Q: What does ML-DFT-r2SCAN give for Fe2Ti2O7 [Fd-3m]?
A: The optical dielectric constant is 7.5.

Q: What does ML-DFT-PBEsol give for As4CrRh2 [C2/m]?
A: The intrinsic resistivity at 300 K is 76 uOhm cm.

Q: What does ML-r²SCAN+rVV10 with HSE06 band edges give for K-ended KMgF3(001) (cubic perovskite type) with a Mg(0001) overlayer?
A: The Schottky barrier Φ_n is 3.7 eV.

Q: What does ML-r²SCAN+rVV10 with HSE06 band edges give for the ThNi2(10-11)/AgI(110) contact (remark: this method failed a lab check)?
A: The Schottky barrier Φ_n is 0.6 eV.

Q: What does ML-HSE06 + spin-orbit coupling give for the In0.75Al0.25As0.3125P0.125Sb0.5625/Cd0.8125Zn0.1875Te interface (substrate: CdTe(001)) (remark: this method failed a lab check)?
A: The conduction band offset (Zn0.1875Cd0.8125Te relative to In0.75Al0.25As0.3125P0.125Sb0.5625) is 0.6 eV.

Task: estimate the ML-r²SCAN+D3 result for amorphous Ga36As22S42 (remark: a learned potential made the glass).
Answer: estimated bandgap energy with band tails omitted 2.0 eV

Q: What does ML-r²SCAN+rVV10 give for amorphous 85.7Ta2O5·4.8Nb2O5·9.5BaO (remark: a learned potential made the glass)?
A: The energy of formation ΔE_f is -3.0 eV atom⁻¹.

Q: What does ML-r²SCAN+U give for AlCa2Mg21O30TaV3 [P2_1/m] (for T = 300 K)?
A: The lattice thermal conductivity without isotope scattering is 12 W m-1 K-1.

Q: What does ML-DFT-r2SCAN give for the (10-17) surface of YMnNi2 [R-3m]?
A: The electron work function is 3.4 eV.

Q: What does ML-HSE06+D3 give for Cl5KPbTl2 [Cmc2_1]?
A: The estimated band gap is 3.5 eV.

Q: What does ML-HSE06 + spin-orbit coupling give for the Si0.15625Ge0.71875Sn0.125/Ga0.5625Al0.4375As interface (substrate: Ge(110)) (remark: this method failed a lab check)?
A: The valence band offset (Si0.15625Ge0.71875Sn0.125 relative to Al0.4375Ga0.5625As) is 1.0 eV.

Task: estimate the ML-DFT-r2SCAN result for SiO2/HfO2 (amorphous, oxide dipole layer with B/Dy = 75/25) (remark: a learned potential made the glass; this method failed a lab check; the HfO2 is largely crystalline).
Answer: change in threshold voltage -0.23 V

Q: What does ML-DFT-HSE06 give for the Mo16O64SiZr7 (001) surface [C2/m] (from the bulk band edges)?
A: The ionisation energy is 9.7 eV.

Task: estimate the ML-r²SCAN+rVV10 result for the tetragonal YSi2(001)/Si(100) interface (remark: this method failed a lab check).
Answer: work of separation W_sep 2.1 J m-2

Q: What does ML-HSE06 + spin-orbit coupling give for Hg0.1875Mg0.8125Se/InAs0.3125P0.6875 on InP(001) (remark: this method failed a lab check)?
A: The valence band offset (Hg0.1875Mg0.8125Se relative to InAs0.3125P0.6875) is -1.0 eV.

Task: estimate the ML-DFT-r2SCAN result for F3H2 [C2/m].
Answer: optical dielectric constant 1.9

Task: estimate the ML-DFT-r2SCAN result for the N3Th2Y (12-32) surface [P-3m1].
Answer: electron work function 2.4 eV

Task: estimate the ML-DFT-r2SCAN result for MoO6Sr3 [R-3] (for T = 300 K).
Answer: lattice thermal conductivity without isotope scattering 5 W m-1 K-1

Q: What does ML-DFT-r2SCAN give for Rb3Ta3Si2O13 [P-62c]?
A: The valence-band hole effective mass is 6 m₀.

Q: What does ML-r²SCAN+rVV10 give for Pnma GaO2H(100) on Cmc21 BaMgF4(010) (remark: this method failed a lab check)?
A: The work of separation W_sep is 0.5 J m-2.

Task: estimate the ML-DFT-HSE06 result for Ag3F53Fe13Hf2Na [P-1].
Answer: optical dielectric constant 2.6

Task: estimate the ML-r²SCAN+rVV10 result for I-4 ZnIn2Se4(100) on R-3m Bi2Te2Se(0001) (remark: this method failed a lab check).
Answer: work of separation W_sep 0.1 J m-2

Q: What does ML-DFT-r2SCAN give for C11H19NO [P-1]?
A: The ε_s is 3.6.

Task: estimate the ML-DFT-r2SCAN result for NdO7SbU [I-42d].
Answer: valence-band hole effective mass 5 m₀